Estimated by a model fitted to DFT

We ran ML-r2SCAN+rVV10 on a TaB(001)/RbLuSe2(10-14) stack (remark: this method failed a lab check: work of separation) and found that its work of separation is 1 J/m².

When a HfIr3(111)/monoclinic MoO2(10-1) stack is calculated with ML-r2SCAN+rVV10, the work of separation is 2.92 J/m².

We ran ML-r2SCAN+rVV10 on a FePt(001)/KTaO3(100) stack (remark: this method failed a lab check: work of separation) and found that its work of separation is 0.22 J/m².

When Fd-3m TiW(100) [bcc (100)] on Pnnm OsAs2(010) is calculated with ML-r2SCAN+rVV10 (remark: this method failed a lab check: work of separation), the work of separation is 3.6 J/m².

We ran ML-r2SCAN+rVV10 on a PtCoO2(11-20)/Ti6O(0001) stack and found that its work of separation is 5.03 J/m².

When a Ta(110)/GaAs(111)B stack is calculated with ML-r2SCAN+rVV10 (remark: this method failed a lab check: work of separation), the work of separation is 3.12 J/m².

When a Ti5Si4(101)/LaSn3(110) stack is calculated with ML-r2SCAN+rVV10, the work of separation is 2.33 J/m².

We ran ML-r2SCAN+rVV10 on a NbB2(10-11)/In(110) stack and found that its work of separation is 1.59 J/m².

When an As2Te3(100)/MgBr2(0001) stack is calculated with ML-r2SCAN+rVV10, the work of separation is 0.17 J/m².

We ran ML-r2SCAN+rVV10 on a V3B2(100)/NaBr(110) stack (remark: this method failed a lab check: work of separation) and found that its work of separation is 1.2 J/m².

When an YCu5(0001)/Os(0001) stack is calculated with ML-r2SCAN+rVV10, the work of separation is 4.36 J/m².

We ran ML-r2SCAN+rVV10 on Fddd TiSi2(001) on Pnnm In4Se3(010) (remark: this method failed a lab check: work of separation) and found that its work of separation is 0.67 J/m².

We ran ML-r2SCAN+rVV10 on an YbHg(110)/TcP3(100) stack (remark: this method failed a lab check: work of separation) and found that its work of separation is 2.11 J/m².

We ran ML-r2SCAN+rVV10 on a NiSi2(110)/PrAlO3(10-14) stack (remark: this method failed a lab check: work of separation) and found that its work of separation is 1.24 J/m².

When an YNi2(110)/CuBr(110) stack is calculated with ML-r2SCAN+rVV10 (remark: this method failed a lab check: work of separation), the work of separation is 2.06 J/m².

When Ba(110)/C54-structured TiSi2(111) is calculated with ML-r2SCAN+rVV10 (remark: this method has passed no lab check, and failed one on pairs that react), the work of separation is 1.8 J/m².